Q: What does ML-r2SCAN meta-GGA give for La2Al2Ge2C (space group I4/mmm, tetragonal)?
A: The reflectivity (550 nm) is 48.0 %.

Task: estimate the ML-r2SCAN meta-GGA result for Sc2HfRh3 (space group P4/mmm, tetragonal).
Answer: reflectivity (550 nm) 40.3 %

Task: estimate the ML-r2SCAN meta-GGA result for Ba14YCrNi11 (space group I4/mmm, tetragonal).
Answer: reflectivity (550 nm) 47.6 %

Task: estimate the ML-r2SCAN meta-GGA result for orthorhombic molybdenum hemicarbide.
Answer: reflectivity (550 nm) 56.5 %

Task: estimate the ML-r2SCAN meta-GGA result for Sc3Pt2B2N3 (space group I4/mmm).
Answer: reflectivity (550 nm) 27.5 %

Task: estimate the ML-r2SCAN meta-GGA result for IrPdTa (space group Pmmn, orthorhombic).
Answer: reflectivity (550 nm) 51.8 %

Q: What does ML-r2SCAN meta-GGA give for Mg2NiIr3P4 (space group P-4m2, tetragonal)?
A: The reflectivity (550 nm) is 45.1 %.

Q: What does ML-r2SCAN meta-GGA give for Zn7Cu10Ru2Rh3Au12 (space group P-4m2, tetragonal)?
A: The reflectivity (550 nm) is 63.4 %.

Task: estimate the ML-r2SCAN meta-GGA result for ZrNiRuIr (space group Pmmm, orthorhombic).
Answer: reflectivity (550 nm) 56.5 %

Task: estimate the ML-r2SCAN meta-GGA result for ScCuZn2 (space group R3m, rhombohedral).
Answer: reflectivity (550 nm) 49.2 %

Q: What does ML-r2SCAN meta-GGA give for Ca2InP (space group Amm2, orthorhombic)?
A: The reflectivity (550 nm) is 39.2 %.

Q: What does ML-r2SCAN meta-GGA give for Y3Zn2In (space group P4/mmm)?
A: The reflectivity (550 nm) is 53.2 %.